Estimates for ideal, clean interfaces

ML-estimated r2SCAN+rVV10 predicts that SrMg (100) with an YAg (100) overlayer has a work of separation per unit area of 1.93 J/m2.

ML-estimated r2SCAN+rVV10 predicts that Cs2Se3 (010) with a ScS (100) overlayer (remark: this method failed a lab check: work of separation) has a work of separation per unit area of 0.71 J/m2.

ML-estimated r2SCAN+rVV10 predicts that CaCN2 (11-20) with a Nb3S4 (10-10) overlayer (remark: this method failed a lab check: work of separation) has a work of separation per unit area of 1.06 J/m2.

ML-estimated r2SCAN+rVV10 predicts that Mo2GaC (0001) with a PrHg (110) overlayer has a work of separation per unit area of 3.19 J/m2.